Formula & Symmetry & Theory & Isochoric specific heat at 298 K [J/(g K)] \\
\hline
LaHo2Fe3Se3O18 & P-31c & ML-r²SCAN+U & 0.43 \\
YInTeSe & R3m & ML-r²SCAN+rVV10 & 0.24 \\
Na3V(CO3)(MgO4) & P21/m & ML-r²SCAN+U & 0.88 \\
Sr2CaO2N & R-3m & ML-r²SCAN & 0.51 \\
BaCaGe2Se4 & Pm & ML-r²SCAN+rVV10 & 0.30 \\
Zn2Si2As3P & R32 & ML-r²SCAN & 0.40 \\
Ti4GeSi7 & P-1 & ML-r²SCAN & 0.56 \\
ScSiS & P4/nmm & ML-r²SCAN & 0.63 \\
SnTe2 (tin ditelluride) & Pa-3 & ML-r²SCAN+rVV10 & 0.19 \\
Sc2InGe2 & C2/m & ML-r²SCAN & 0.34 \\
TbCaB3O7 & Cmme & ML-r²SCAN+U & 0.51 \\
TiCe2O6 & P-31m & ML-r²SCAN & 0.43 \\
NbSb2Pb3Cl3O6 & Cmcm & ML-r²SCAN & 0.28 \\
AuAl2 (purple plague) & I4/mcm & ML-r²SCAN & 0.27 \\
FeNb3Se6 & P6322 & ML-r²SCAN & 0.29 \\
La3(BO3)S3 & P-1 & ML-r²SCAN & 0.36 \\
KSbO2 & P1 & ML-r²SCAN+rVV10 & 0.44 \\
TlSb3F18 & P-3 & ML-r²SCAN+rVV10 & 0.49 \\
K5EuTaP4 & Cc & ML-r²SCAN & 0.40 \\
CaMnF6 & R-3 & ML-r²SCAN+U & 0.77 \\
Sr2TaGaW & P321 & ML-r²SCAN & 0.20 \\
BaCaZr2O6 & R3 & ML-r²SCAN & 0.44 \\
Pd2Si (palladium silicide) & P63/mmc & ML-r²SCAN & 0.29 \\
CuMn3Se4 & I4/m & ML-r²SCAN & 0.36 \\